GaIr2Se4 in #227 by ML-HSE06 → predicted band gap 0.00 eV
KTa3O8 in C2/m by ML-HSE06 → predicted band gap 4.79 eV
C20H28PtN4O12 in #2 by ML-HSE06 → predicted band gap 3.46 eV
CdMn2Te4 in Fd-3m by ML-HSE06 → predicted band gap 0.00 eV
PtBiSe in #198 by ML-HSE06 → predicted band gap 0.00 eV
Cu3Co2Be5Sr10N10 in #160 by ML-HSE06 → predicted band gap 0.46 eV
RbSb2O4 in P-1 by ML-HSE06 → predicted band gap 3.43 eV
UAgRbS3 in #63 by ML-HSE06 → predicted band gap 2.29 eV
ThHo8Na12F40 in #64 by ML-HSE06 (remark: 4f levels left out) → predicted band gap 8.44 eV
GaMnTlF6 in #149 by ML-HSE06 → predicted band gap 4.92 eV
ScB3S6 in #164 by ML-HSE06 → predicted band gap 2.26 eV
TePd2Se2SO12 in #47 by ML-HSE06 → predicted band gap 2.21 eV
LiGeAsSe3 in #31 by ML-HSE06 → predicted band gap 0.99 eV
Ru2Pr2O7 pyrochlore by ML-HSE06 (remark: 4f levels left out) → predicted band gap 1.44 eV
Mn2HfF6 in Pc by ML-DD-r2SCANH with spin-orbit coupling → predicted band gap 4.72 eV
B2Te2O9 in #5 by ML-GW (G0W0 from r2SCAN) → predicted band gap 4.83 eV
LiHg2SbSe4 in I-42m by ML-HSE06 → predicted band gap 1.08 eV
PdAg2Cl5 in #63 by ML-HSE06 → predicted band gap 0.00 eV
MgTiSiTe2ICl2 in P-42m by ML-HSE06 → predicted band gap 1.47 eV
Mg3SiSnTe6 in #1 by ML-HSE06 → predicted band gap 1.57 eV
Te2Ca3US6 in #56 by ML-HSE06 → predicted band gap 1.41 eV
BaLu2O4 in #64 by ML-GW (G0W0 from r2SCAN) → predicted band gap 5.04 eV
NbCrYO7 in #148 by ML-QSGW → predicted band gap 5.84 eV
Sc2CoBi3As3Ru in Pna21 by ML-HSE06 → predicted band gap 0.00 eV
Ra2Fe3HV6O22 in #2 by ML-HSE06 → predicted band gap 3.55 eV
CdBr2Cl3 in P-1 by ML-HSE06 → predicted band gap 2.64 eV
InPdP4 in #22 by ML-HSE06 with spin-orbit coupling → predicted band gap 0.00 eV
Sr3AlB3O9 in #148 by ML-HSE06 → predicted band gap 6.95 eV
HfGeSe4 in P-3m1 by ML-HSE06+D3 → predicted band gap 0.66 eV
C17H20Br2O in #4 by ML-DD-RSH-CAM with spin-orbit coupling → predicted band gap 6.35 eV
Ag5Hg2In5(SeO4)12 in P2/m by ML-GW (G0W0 from r2SCAN) → predicted band gap 3.27 eV
MnCaBr6 in #15 by ML-HSE06 → predicted band gap 0.89 eV